Approximate values from a learned model.

formula & space group & case & method & result \\
\hline
B3AlSb4 & P-43m & (100) surface & an ML model of the study of adsorption in HSE06 (starting from r2SCAN+rVV10's structures) & adsorption energy of S by HSE06 -1.25 eV \\
Tl$_2$ZrO$_3$(100) surface & Pnma & - & an ML model of the study of adsorption in HSE06 (starting from r2SCAN's structures) & adsorption energy of H by HSE06 0.78 eV \\
Ti4CoAl11 & I4/mmm & (111) surface & ML-RPBE & adsorption energy of H by RPBE -0.46 eV \\
ZrZnGe(210) surface & Pnma & - & ML-RPBE & adsorption energy of Cl by RPBE -1.50 eV \\
ThCu2Ge2 & C2/c & (131) surface & ML-DFT-r2SCAN & adsorption energy of F by r2SCAN -2.10 eV \\
Hf4BN3 & Pm-3m & (210) surface & an ML model of the study of adsorption in HSE06 (starting from r2SCAN's structures) & adsorption energy of S by HSE06 -2.58 eV \\
Ba$_2$AuIn$_5$(100) surface & Cmcm & - & an ML model of the study of adsorption in HSE06+D4 (starting from r2SCAN's structures) & adsorption energy of N by HSE06+D4 0.17 eV \\
Ni$_2$MnCr(210) surface & Fm$\bar{3}$m & - & an ML model of the study of adsorption in HSE06+D4 (starting from r2SCAN+rVV10's structures) & adsorption energy of S by HSE06+D4 -2.81 eV \\
Sr2IrGa & R3m & (11-20) surface & ML-DFT-r2SCAN & adsorption energy of H2O by r2SCAN -0.85 eV \\
InP & F-43m & (110) surface & ML-RPBE & adsorption energy of H by RPBE 0.45 eV \\
La3Rh & Pnma & (001) surface & ML-RPBE & adsorption energy of H by RPBE -0.73 eV \\
Nb$_{12}$RuSn$_3$(001) surface & Pmmm & - & ML-RPBE & adsorption energy of H by RPBE -0.86 eV \\